ScZrAg4 (Ibam) was studied in ML-r2SCAN, where its shear modulus equals 36.7 GPa.
Within ML-r2SCAN, Ti$_{3}$O$_{2}$ (R$\bar{3}$m) is found to have a plasma frequency of 2.60 eV.
Within ML-G0W0 with spin-orbit coupling, NaBi4Cu2O4F9 (C2/c) is found to have an estimated E$_{g}$ of 3.75 eV.
Within ML-r2SCAN, the WRe$_{3}$CoIr$_{3}$(11$\bar{2}$0) surface (P$\bar{6}$m2) is found to have an electron work function of 4.74 eV.
Sr3CaIrO6 (R-3c) was studied in ML-PBEsol+U, where its static dielectric constant equals 15.2.
glassy 72.6SiO$_{2}$–14.6La$_{2}$O$_{3}$–7Y$_{2}$O$_{3}$–5.7Sc$_{2}$O$_{3}$ (mol%) was studied in ML-HSE06 (remark: a learned potential made the glass), where its estimated bandgap with tail states equals 5.80 eV.
Within ML-r2SCAN+rVV10, Pmn21 Cu3PSe4(110) on 6H SiC(0001)A, fit 2 (remark: this method failed a lab check) is found to have an ideal work of separation (W$_{sep}$) of 2.12 J/m^2.
Nb$_{2}$As$_{3}$ (C2/m) was studied in ML-r2SCAN, where its shear modulus equals 76 GPa.
Mg$_{2}$Al$_{2}$Se$_{5}$ (P3$_{1}$) was studied in ML-r2SCAN+rVV10, where its effective mass (holes) equals 1.96 mₑ.
Pt in dilute solid solution in tin (Sn) (I4$_{1}$/amd) was studied in ML-r2SCAN, where its solution energy E$_{sol}$ (elemental solute reference) equals -0.53 eV.
Within ML-r2SCAN, CuVF$_{6}$ (R$\bar{3}$) is found to have an electron band mass of 4.9 mₑ.
Within ML-r2SCAN, Li$_{3}$InP$_{2}$ (I$\bar{4}$2d) is found to have an estimated E$_{g}$ of 1.71 eV.